Machine-learning estimates, not calculations

Pt(001) deposited on Mg-terminated MgB₂(0001) by ML-predicted r2SCAN+rVV10 (remark: this method has passed no lab check, and failed one on pairs that react) -> W_sep 4.84 J m-2
MgAg(111)/TaNi₂(110) by ML-predicted r2SCAN+rVV10 -> W_sep 2.96 J m-2
In(001)/SrNiF₆(112̄0) by ML-predicted r2SCAN+rVV10 (remark: this method failed a lab check: work of separation) -> W_sep 2.54 J m-2
SnSe₂(0001)/Cu₂HgSiSe₄(010) by ML-predicted r2SCAN+rVV10 -> W_sep 0.3 J m-2
K(110)/NbB₂(101̄1) by ML-predicted r2SCAN+rVV10 -> W_sep 1.04 J m-2
CrB₄(101)/NbAs(001) by ML-predicted r2SCAN+rVV10 -> W_sep 4.34 J m-2
NaLuS₂(0001)/TmOI(001) by ML-predicted r2SCAN+rVV10 -> W_sep 0.32 J m-2
cubic ZnS(100)/BaMg₂As₂(0001) by ML-predicted r2SCAN+rVV10 -> W_sep 1.13 J m-2
ScPt(110)/CaCN₂(011̄2) by ML-predicted r2SCAN+rVV10 (remark: this method failed a lab check: work of separation) -> W_sep 1.07 J m-2
PtSn₂(111)/SnSe(100) [Pnma] by ML-predicted r2SCAN+rVV10 (remark: this method failed a lab check: work of separation) -> W_sep 0.56 J m-2
TmTl(110)/YH₂(111) by ML-predicted r2SCAN+rVV10 -> W_sep 1.49 J m-2
I4/mmm SnF4(001) on Pm-3m CsPbF3(110) by ML-predicted r2SCAN+rVV10 -> W_sep 0.27 J m-2